Machine-learning estimates, not calculations

Cmcm ZrSi2(010) on Pm-3m RuAl(100) was studied in ML-predicted r2SCAN+rVV10, where its ideal work of separation (W_sep) equals 6.5 J/m². Within ML-predicted r2SCAN+rVV10, a Be (0001)/Re-terminated ReB2 (0001) stack (remark: this method has passed no lab check, and failed one on pairs that react) is found to have a separation work of 5 J/m².